Compound & Symmetry & Case & Theory & Ionization energy [eV] \\
\hline
CsSbO2 & C2/c, No. 15 & (0 1 0) surface plane, from the bulk band edges & ML-HSE06 hybrid DFT & 4.1 \\
NaPO3 & C2/c, No. 15 & (1 1 0) surface plane, from the bulk band edges & ML-HSE06 hybrid DFT & 8.7 \\
Mg2ZnSi3As6 & P-43m, No. 215 & (1 1 0) surface plane, from the bulk band edges & ML-HSE06 hybrid DFT & 5.4 \\
InTaCl6 & Fm-3m, No. 225 & (1 1 0) surface plane, from the bulk band edges & ML-HSE06 hybrid DFT & 7.0 \\
Ag2CdSiS4 & I-42m, No. 121 & (0 0 1) surface plane, from the bulk band edges & ML-r2SCAN+rVV10 & 5.2 \\
PbIn2S4 & Cmcm, No. 63 & (0 1 0) surface plane, from the bulk band edges & ML-HSE06 hybrid DFT & 6.2 \\
ordered GaSb0.25P0.75 & Pmn2_1, No. 31 & (1 1 0) surface plane, from the bulk band edges & ML-HSE06 hybrid DFT & 5.2 \\
BaRaSr2Nb4O14 & C2/m, No. 12 & (0 0 1) surface plane, from the bulk band edges & ML-r2SCAN meta-GGA & 4.7 \\